Estimated by a model fitted to DFT

R-3m AgScO2(0001) on Fm-3m NaF(100) was studied in ML-estimated r²SCAN+rVV10, where its work per unit area to separate the interface into two free surfaces equals 0.5 J/m².
Pm-3m Ti3AlN(111) on R-3c AlF3(10-11) was studied in ML-estimated r²SCAN+rVV10 (remark: this method failed a lab check: work of separation), where its work per unit area to separate the interface into two free surfaces equals 1.4 J/m².
the Pm-3m CuAu₃ (110)/Pnma LaFeO₃ (110) interface was studied in ML-estimated r²SCAN+rVV10 (remark: this method failed a lab check: work of separation), where its work per unit area to separate the interface into two free surfaces equals 1.3 J/m².
Within ML-estimated r²SCAN+rVV10, the P6/mmm AlB₂ (10-11)/P6₃/mmc Ru (10-10) interface is found to have a work per unit area to separate the interface into two free surfaces of 4.2 J/m².
the I4/mmm MoSi₂ (001)/Fm-3m Na₂S (111) interface was studied in ML-estimated r²SCAN+rVV10 (remark: this method failed a lab check: work of separation), where its work per unit area to separate the interface into two free surfaces equals 0.5 J/m².
the Fm-3m NdTe (100)/P4/mmm MnPt (001) interface was studied in ML-estimated r²SCAN+rVV10, where its work per unit area to separate the interface into two free surfaces equals 2 J/m².
Within ML-estimated r²SCAN+rVV10, Fd-3m LaNi2(110) on Pm-3n W(100) is found to have a work per unit area to separate the interface into two free surfaces of 3.9 J/m².
the R-3m PtCoO₂ (0001)/Fm-3m PrH₂ (110) interface was studied in ML-estimated r²SCAN+rVV10, where its work per unit area to separate the interface into two free surfaces equals 4.2 J/m².
Within ML-estimated r²SCAN+rVV10, the Pm-3m TmTl (111)/P6₃/mmc WB₂ (0001) interface is found to have a work per unit area to separate the interface into two free surfaces of 3.3 J/m².
Within ML-estimated r²SCAN+rVV10, the P4₂/mnm CrO₂ (100)/I4/mmm VNi₃ (101) interface is found to have a work per unit area to separate the interface into two free surfaces of 3.3 J/m².
Within ML-estimated r²SCAN+rVV10, the P4/mmm TaRu (101)/I-42m Cu₂CdSiTe₄ (103) interface (remark: this method failed a lab check: work of separation) is found to have a work per unit area to separate the interface into two free surfaces of 2.4 J/m².
Within ML-estimated r²SCAN+rVV10, the Cmcm BaPd (111)/I4₁/amd WB (001) interface is found to have a work per unit area to separate the interface into two free surfaces of 2 J/m².
the P6₃/mmc LaSeF (10-10)/Pnma CsPbBr₃ (010) interface was studied in ML-estimated r²SCAN+rVV10, where its work per unit area to separate the interface into two free surfaces equals 0.5 J/m².
the P6₃/mmc Ti (10-10)/C2/c CaAl₄O₇ (100) interface was studied in ML-estimated r²SCAN+rVV10 (remark: this method failed a lab check: work of separation), where its work per unit area to separate the interface into two free surfaces equals 1.9 J/m².
Pm-3m PrCd(110) on P-6m2 ZrTe(11-20) was studied in ML-estimated r²SCAN+rVV10, where its work per unit area to separate the interface into two free surfaces equals 1.6 J/m².
the interface between Pd (001) and MoB (110) (α-MoB structure) was studied in ML-estimated r²SCAN+rVV10 (remark: this method has passed no lab check, and failed one on pairs that react), where its reversible work per unit area to separate the interface into two free surfaces equals 4.2 J/m².